ML estimates (not calculations).

[an ML model of a learned potential] Si0.7Al0.3O1.69N0.11 glass: density (d) = 2.4 g cm⁻³
[an ML model of a learned potential] Ge38Sb30Se32 glass (at.%): density (d) = 5.2 g cm⁻³
[an ML model of a learned potential] Ge28Sb29S43 glass (at.%): density (d) = 4.2 g cm⁻³
[an ML model of a learned potential] As17Se83 glass (at.%): density (d) = 4.1 g cm⁻³
[an ML model of a learned potential] Si0.8Y0.2O0.95N0.63 glass: density (d) = 3.2 g cm⁻³
[an ML model of a learned potential] Ga8Si47Te20Se25 glass (at.%): density (d) = 3.8 g cm⁻³
[an ML model of a learned potential] Si0.92Sc0.08O1.63N0.22 glass: density (d) = 2.4 g cm⁻³
[an ML model of a learned potential] Sc0.93Sr0.07O0.76N0.47 glass: density (d) = 3.9 g cm⁻³
[an ML model of a learned potential] SiO2–TiO2–MgO glass (63 mol% SiO2, 26 mol% TiO2, 11 mol% MgO): density (d) = 2.6 g cm⁻³
[an ML model of a learned potential] Al18Ge29Te19Se34 glass (at.%): density (d) = 4.5 g cm⁻³
[an ML model of a learned potential] amorphous Ti57Y29Ta8Si6 oxide: density (d) = 4.9 g cm⁻³
[an ML model of a learned potential] amorphous Sb98Ti2 oxynitride with 12% N: density (d) = 4.9 g cm⁻³
[an ML model of a learned potential] SiO2–Sc2O3–Ta2O5 glass (61.1 mol% SiO2, 26.4 mol% Sc2O3, 12.5 mol% Ta2O5): density (d) = 3.8 g cm⁻³
[an ML model of a learned potential] Ge19S81 glass (at.%): density (d) = 2.2 g cm⁻³
[an ML model of a learned potential] Si0.67La0.33O1.02N0.55 glass: density (d) = 4.1 g cm⁻³
[an ML model of a learned potential] amorphous As88Sc9Ti3 oxide: density (d) = 3.5 g cm⁻³
[an ML model of a learned potential] Si0.88Ti0.12O1.5N0.33 glass: density (d) = 2.5 g cm⁻³
[an ML model of a learned potential] amorphous La42Al31Mg15Si12 oxide: density (d) = 4.6 g cm⁻³
[an ML model of a learned potential] Si0.72Ti0.17Sr0.11O1.19N0.46 glass: density (d) = 3.0 g cm⁻³
[an ML model of a learned potential] amorphous Si53Ta47 oxide: density (d) = 4.4 g cm⁻³
[an ML model of a learned potential] Ge9As24Sb13Se10S44 glass (at.%): density (d) = 3.6 g cm⁻³
[an ML model of a learned potential] SiO2–Sc2O3–SrO–Al2O3 glass (74.3 mol% SiO2, 18 mol% Sc2O3, 6 mol% SrO, 1.8 mol% Al2O3): density (d) = 2.7 g cm⁻³
[an ML model of a learned potential] Al2O3–La2O3–SiO2–TiO2 glass (30.2 mol% Al2O3, 24.8 mol% La2O3, 34.1 mol% SiO2, 10.9 mol% TiO2): density (d) = 4.1 g cm⁻³
[an ML model of a learned potential] La0.46Si0.43Al0.11O0.86N0.57 glass: density (d) = 4.8 g cm⁻³
[an ML model of a learned potential] amorphous Al55V35Si10 oxide: density (d) = 3.3 g cm⁻³
[an ML model of a learned potential] amorphous Si91Y9 oxide: density (d) = 2.4 g cm⁻³
[an ML model of a learned potential] Al2O3–Ta2O5 glass (52 mol% Al2O3, 48 mol% Ta2O5): density (d) = 5.4 g cm⁻³
[an ML model of a learned potential] Y2O3–SiO2–SrO glass (55 mol% Y2O3, 35.7 mol% SiO2, 9.3 mol% SrO): density (d) = 4.6 g cm⁻³
[an ML model of a learned potential] La0.39Si0.36Ta0.25O0.96N0.64 glass: density (d) = 5.9 g cm⁻³
[an ML model of a learned potential] amorphous Ge53Si16Se31: density (d) = 4.4 g cm⁻³
[an ML model of a learned potential] amorphous Se71Y29 oxide: density (d) = 4.0 g cm⁻³
[an ML model of a learned potential] Sc2O3–Y2O3 glass (55 mol% Sc2O3, 45 mol% Y2O3): density (d) = 4.4 g cm⁻³